Approximate values: calculated results with some random noise added.

The predicted ΔE_seg (bulk Si → interface) for the Ge/Si(111) heterojunction with Br incorporated interstitially at the interface (1.95 × 10¹⁴ atoms per square centimeter) (remark: another sort of site lies lower), using approximate r2SCAN meta-GGA, is about -0.5 eV.
In the approximate HSE06 hybrid DFT description of substitutional Sb on the As site at the In₀.₅Al₀.₅As/In₀.₅Ga₀.₅As(001) interface (1.44 × 10¹⁴ atoms per square centimeter), the segregation energy E_seg from the In₀.₅Ga₀.₅As interior is 0.0 eV.
The entry for interstitial vanadium diffusion in rhombohedral LAO (+2 charge state, unpaired electrons: 3) records the approximate r2SCAN meta-GGA upper-bound migration barrier for 3D percolation as 0.73 eV.
Applied to a defect pair of interstitial H and a Zr atom occupying a La lattice site in A-lanthana, approximate HSE06 hybrid DFT gives the metastable trap depth Ec − Et (0/-) as about 0.39 eV.
